Predictions of a model fitted to DFT for possibly hypothetical materials (not simulated directly):

- crystalline Ta3Cu on a-Al2O3: ML-r2SCAN (remark: a learned potential made the glass) rigid work of separation 3.22 J m-2
- BaAg2GeTeO3 in P1: ML-r²SCAN and r²SCAN+rVV10 ε(0) 13.0
- TiN(001) on Na2O(111) (antifluorite structure): ML-r²SCAN+rVV10 with HSE06 band edges electron Schottky barrier 1.09 eV
- amorphous V52Al40Y8 oxynitride with 7% N: ML-r2SCAN (remark: a learned potential made the glass) predicted energy gap including band tails 2.42 eV
- InY2N3 in Cc: ML-r2SCAN (remark: without LO-TO splitting) top zone-centre optical mode 597 cm-1
- NbFeSb in F-43m, Pt on Sb's site, in the growth that favours it most: ML-r²SCAN with HSE06 band edges (remark: further charges may be stable) formation energy with the Fermi level at midgap 3.94 eV
- rhombohedral zinc carbonate (10-14) on top of cubic calcium selenide (100): ML-r²SCAN+rVV10 with HSE06 band edges ΔEv (ZnCO3 relative to CaSe) -2.72 eV
- NH4VP2O7 in P21/c: ML-r²SCAN+U effective mass of electrons 14.1 m_e
- RbLiTe in Pnma: ML-r²SCAN+rVV10 enthalpy of formation -1.23 eV atom⁻¹
- Co3ZrO5 in Pc, neutral missing O atom, O-rich: ML-r2SCAN defect formation enthalpy ΔHf 4.59 eV
- platinum(111) on a tantalum carbide (110) substrate: ML-r²SCAN+rVV10 (remark: this method failed a lab check) work of separation (WoS) 4.87 J m-2
- La2Sn5/AlGaN2(0001) Schottky contact: ML-r²SCAN with HSE06 band edges (remark: this method failed a lab check) electron Schottky barrier 1.51 eV
- CsMnSe2 in I-4m2, (100) slab: ML-r2SCAN workfunction 4.38 eV
- V3W on amorphous SiO2: ML-r2SCAN (remark: a learned potential made the glass; this method failed a lab check) effective work function 3.97 eV
- orthorhombic barium magnesium fluoride (010) on top of tetragonal calcium peroxide (001): ML-r²SCAN+rVV10 with HSE06 band edges ΔEv (BaMgF4 relative to CaO2) -3.58 eV
- melt-quenched amorphous CaSiON (29.6 at.% Ca, 16.6 at.% Si, 35.5 at.% O and 18.3 at.% N): ML-r2SCAN (remark: a learned potential made the glass) ΔE_form -2.48 eV atom⁻¹
- 1L-GeSe supported on zinc(0001): ML-r²SCAN+rVV10 with HSE06 band edges (remark: this method failed a lab check) electron Schottky barrier 0.81 eV
- Cs2SiH6 in P-3m1: ML-HSE06 predicted band gap 3.27 eV
- amorphous Nb35Ta34Si18Hf13 oxide: ML-r²SCAN with HSE06's shift (remark: a learned potential made the glass; this method failed a lab check) predicted band gap energy by the Tauc method 4.46 eV
- melt-quenched amorphous LaAlSiON (39.4 at.% La, 4.2 at.% Al, 2.8 at.% Si, 19.3 at.% O and 34.4 at.% N): ML-r²SCAN with HSE06's shift (remark: a learned potential made the glass; this method failed a lab check) predicted band gap energy by the Tauc method 2.67 eV
- MgPdO2 in C2/m, (100) slab: ML-r2SCAN E_vac − E_VBM 4.89 eV
- WP4O13 in P-1: ML-r²SCAN+rVV10 effective mass of electrons 5.1 m_e
- orthorhombic germanium monosulfide (001) on cubic indium oxide (110): ML-r²SCAN+rVV10 (remark: this method failed a lab check) work of interfacial separation 1.08 J m-2
- C13H16ZnNO2 in C2/c: ML-r²SCAN+rVV10 effective mass of electrons 7.7 m_e